Estimates, from a fitted model

ML-estimated enthalpy of formation [eV/atom]
Sr2Ti3O8 is -3.40
hexagonal LaTa7O19 (P-6c2, no. 188) is -3.17
CaNi is -0.10
Ag5B19O31 is -2.32
LaGeO3F is -3.13
Zn2PbO4 is -1.43
tetragonal Fe0.88Co0.12Pt (P4/mmm, no. 123) is -0.23
ScAsO4 is -2.58